Machine-learning estimates for possibly hypothetical materials (not first-principles results)

compound & space group & case & functional & formation energy [eV] \\
\hline
Rb$_{4}$SnO$_{4}$ & P2$_{1}$/c & neutral O vacancy defect, oxygen chemical potential at its upper limit & ML-r²SCAN+rVV10 & 3.47 \\
La$_{3}$Cu$_{3}$Bi$_{4}$ & I$\bar{4}$3d & neutral Bi vacancy defect, bismuth chemical potential at its upper limit & ML-r²SCAN+rVV10 & 2.98 \\
MnMoN$_{2}$ & P4/mmm & neutral N vacancy defect, nitrogen chemical potential at its upper limit & ML-r2SCAN & 0.78 \\
NiAlPd & P4/mcc & neutral Ni vacancy, Ni-rich & ML-r2SCAN & 1.22 \\
Y$_{4}$InN$_{5}$ & I4/mmm & neutral In vacancy defect, indium chemical potential at its upper limit & ML-r2SCAN & 3.95 \\
Tb3Si3IrPt2 & P-6m2 & neutral Si vacancy, Si-rich & ML-r2SCAN & 2.15 \\
scheelite GdTaO$_{4}$ & - & neutral O vacancy defect, oxygen chemical potential at its upper limit & ML-r²SCAN+U & 6.57 \\
ScInO2 & P63/mmc & neutral O vacancy, O-rich & ML-r2SCAN & 5.41 \\
Nb13In2 & P-1 & neutral Nb vacancy, Nb-rich & ML-r²SCAN+rVV10 & 2.20 \\
Tl2CuNbTe4 & C2/c & neutral Cu vacancy, Cu-rich & ML-r²SCAN+rVV10 & 0.90 \\
AlAsO4 & I41/amd & neutral O vacancy, O-rich & ML-r²SCAN0 & 2.54 \\
Sc$_{2}$CeSiO$_{4}$(AsO$_{4}$)$_{2}$ & Imma & neutral O vacancy defect, oxygen chemical potential at its upper limit & ML-r2SCAN & 1.59 \\
Zr14V3SiNi6 & I-43m & neutral Zr vacancy, Zr-rich & ML-r2SCAN & 2.23 \\
In2TeSe2 & R3m & neutral Se vacancy, Se-rich & ML-r²SCAN+rVV10 & 1.89 \\
CaMg8Al4 & I4/mmm & neutral Al vacancy, Al-rich & ML-r2SCAN & 0.89 \\
Nb7VSi8O32 & Cm & neutral Nb vacancy, Nb-rich & ML-r2SCAN & 2.85 \\
HfPbO$_{4}$ & Cmmm & neutral O vacancy defect, oxygen chemical potential at its upper limit & ML-r2SCAN & 2.66 \\
CdGa$_{39}$Se$_{40}$ & I$\bar{4}$ & neutral Se vacancy defect, selenium chemical potential at its upper limit & ML-r2SCAN & 2.21 \\
BaIrMg$_{6}$ & P4/mmm & neutral Ba vacancy defect, barium chemical potential at its upper limit & ML-r2SCAN & 1.97 \\
Ca$_{2}$Mg$_{3}$Ga$_{6}$Cu$_{2}$Si$_{2}$ & P4/mmm & neutral Si vacancy defect, silicon chemical potential at its upper limit & ML-r2SCAN & 0.76 \\
In2Hf5N3 & R-3m & neutral N vacancy, N-rich & ML-r2SCAN & 3.74 \\
Cr5Ga2C3 & R-3m & neutral C vacancy, C-rich & ML-r2SCAN & 0.72 \\
Ca$_{2}$Sc$_{9}$PS$_{11}$ & I$\bar{4}$2m & neutral S vacancy defect, sulfur chemical potential at its upper limit & ML-r²SCAN+rVV10 & 4.76 \\
Zn$_{2}$Pt$_{3}$Ga & R$\bar{3}$m & neutral Pt vacancy defect, platinum chemical potential at its upper limit & ML-r2SCAN & 1.57 \\
LaMg$_{2}$TaN$_{4}$ & Pmn2$_{1}$ & neutral N vacancy defect, nitrogen chemical potential at its upper limit & ML-r2SCAN & 4.13 \\
LuAl$_{3}$O$_{6}$ & P2$_{1}$2$_{1}$2$_{1}$ & neutral Al vacancy defect, aluminum chemical potential at its upper limit & ML-r2SCAN & 11.98 \\
Sr$_{3}$Ga$_{2}$Ge$_{4}$ & C2/m & neutral Ge vacancy defect, germanium chemical potential at its upper limit & ML-r2SCAN & 1.20 \\
La$_{4}$V$_{2}$ZnPdN$_{2}$ & Fmm2 & neutral N vacancy defect, nitrogen chemical potential at its upper limit & ML-r2SCAN & 3.88 \\
Sc$_{7}$Al & Fm$\bar{3}$m & neutral Sc vacancy defect, scandium chemical potential at its upper limit & ML-r2SCAN & 1.37 \\
Nd$_{2}$MnN$_{3}$ & Immm & neutral N vacancy defect, nitrogen chemical potential at its upper limit & ML-r2SCAN & 0.90 \\
CoRh$_{3}$Si$_{4}$ & P2$_{1}$/m & neutral Si vacancy defect, silicon chemical potential at its upper limit & ML-r2SCAN & 2.17 \\
Pt$_{3}$Ga & I4/mcm & neutral Pt vacancy defect, platinum chemical potential at its upper limit & ML-r2SCAN & 1.03 \\